Estimates from a network trained on simulations for real and hypothetical materials (not simulated directly).

graphite contact to single-layer PdSe<sub>2</sub>; ML-r²SCAN+rVV10; work of separation without relaxation 0.33 J m-2
Cu(111) contact to single-layer ZrS<sub>3</sub>; ML-r²SCAN+rVV10; work of separation without relaxation 1.50 J m-2
monolayer MoS2 on NiSi2(111); ML-r²SCAN+rVV10; work of separation without relaxation 0.37 J m-2
Sb(0001) contact to single-layer PtTe<sub>2</sub>; ML-r²SCAN+rVV10; work of separation without relaxation 0.31 J m-2
ZrSiTe contact to single-layer ZrNCl; ML-r²SCAN+rVV10; work of separation without relaxation 0.22 J m-2
Au(111) contact to single-layer PdS<sub>2</sub>; ML-r²SCAN+rVV10; work of separation without relaxation 0.69 J m-2
CoSi<sub>2</sub>(111) contact to single-layer MoSi<sub>2</sub>N<sub>4</sub>; ML-r²SCAN+rVV10; work of separation without relaxation 0.34 J m-2
Rh(100) contact to single-layer ZrS<sub>2</sub>; ML-r²SCAN+rVV10; work of separation without relaxation 2.31 J m-2
CoSi<sub>2</sub>(111) contact to single-layer PdS<sub>2</sub>; ML-r²SCAN+rVV10; work of separation without relaxation 1.14 J m-2
PdBi<sub>2</sub> contact to single-layer WSi<sub>2</sub>N<sub>4</sub>; ML-r²SCAN+rVV10; work of separation without relaxation 0.31 J m-2
monolayer GaS on ZrC(100); ML-r²SCAN+rVV10; work of separation without relaxation 0.50 J m-2
V(110) contact to single-layer PtTe<sub>2</sub>; ML-r²SCAN+rVV10; work of separation without relaxation 2.19 J m-2
Re(0001) contact to single-layer SnO; ML-r²SCAN+rVV10; work of separation without relaxation 1.65 J m-2
W(111) contact to single-layer GaSe; ML-r²SCAN+rVV10; work of separation without relaxation 3.66 J m-2
Cd(0001) contact to single-layer Sb<sub>2</sub>Te<sub>3</sub>; ML-r²SCAN+rVV10; work of separation without relaxation 0.49 J m-2
Fe(110) contact to single-layer GaS; ML-r²SCAN+rVV10; work of separation without relaxation 1.14 J m-2